Rough figures, taken from calculations and perturbed at random

{"compound": "monoclinic ZrO2", "space_group": "P21/c", "system": "substitutional Hf on the Zr sublattice next to Sc at a Zr site", "method": "approximate HSE06", "ε(+2/0) measured down from the conduction band edge [eV]": 5.24}
{"compound": "β-Si3N4", "system": "Ge on the Si sublattice adjacent to Ti on the Si sublattice", "method": "approximate HSE06", "remark": "Ge_Si–Ti_Si(-3) has rearranged away from the named sites; some electrons of Ge_Si–Ti_Si(-3) may be the host's own", "transition level below conduction band (-1/-3) [eV]": 1.06}
{"compound": "wurtzite AlN", "system": "manganese on the aluminum site", "method": "approximate HSE06", "ε(+2/+1) measured down from the conduction band edge [eV]": 5.31}
{"compound": "quartz-type GeO2", "system": "nearest-neighbor pair of a vacant O site and F at an O site", "method": "approximate HSE06", "remark": "F_O–v_O(+3) may not be converged", "charge transition level (+3/+1) below the conduction band minimum [eV]": 3}